Surrogate-model predictions (not simulated directly):

At the ML-r2SCAN+D3 level, amorphous As44Sb10Se46 (remark: a learned potential made the glass) shows a ΔE_f of -0.01 eV atom⁻¹.
According to ML-HSE06+D3, sodium hexachlorohafnate in R-3 has an estimated bandgap of 5.57 eV.
According to an ML model of the study of a defect (r2SCAN, against HSE06's band edges), an interstitial iron atom (Fe_i) in ordered Cd0.75Zn0.25Te in I-42m (remark: further charges may be stable) has a ΔH_f of the defect at E_F = E_VBM + E_g/2 in its most favorable growth limit of 1.87 eV.
At the ML-DD-r2SCANH with spin-orbit coupling level, Pa3Ta3Al2N12 in Pnma shows an estimated bandgap of 1.62 eV.
According to ML-r²SCAN, the (211) facet of MgHf4Cr4 in I4/mmm has a WF of 3.65 eV.
At the ML-r2SCAN+rVV10 level, Ca4ZnTe5 in R-3m shows an effective mass of electrons of 0.37 m_e.
According to ML-r2SCAN+rVV10, PtIn2Se5 in I-4m2 has a hole eff. mass of 0.97 m_e.
At the ML-r2SCAN+rVV10 level, the (510) facet of Al2Te2O7 in C2/c shows an E_vac − E_VBM of 6.59 eV.
According to ML-r2SCAN+U, Sc2VZnRhO7 in Imma has an effective mass of electrons of 4.1 m_e.
According to ML-r²SCAN, GeTaO4 in P2_1/m has a ΔE_f of -2.42 eV atom⁻¹.
According to ML-r2SCAN+rVV10 with HSE06 band edges, a hexagonal Co(10-11)/BaCl2(001) stack (remark: this method failed a lab check) has a Schottky barrier height for electrons of 2.19 eV.
At the ML-r²SCAN level, NiBe2P2N5 in C222_1 shows an electronic dielectric permittivity ε_el (r2SCAN meta-GGA) of 6.69.